- In3GaN4 [P-43m], (100) surface, from the bulk band edges: ML-r2SCAN+rVV10 IP 4.96 eV